Machine-learning estimates for known or invented materials

formula & symmetry & theory & remark & result \\
\hline
Ca2GaO6Sb & C2/m & ML-r2SCAN & - & modulus of rigidity (G) 83 GPa \\
Y dissolved in Ni at 800 K & - & ML-r2SCAN & - & free energy change per solute atom on segregation from the bulk to grain boundaries -1.67 eV \\
ZnBeSi2N4 & P21 & ML-HSE06 & - & predicted band-gap energy 5.75 eV \\
TiTe2/monolayer ZrS2 & - & ML-r2SCAN+rVV10 with HSE06 band edges & this method failed a lab check & n-type Schottky barrier height 0.28 eV \\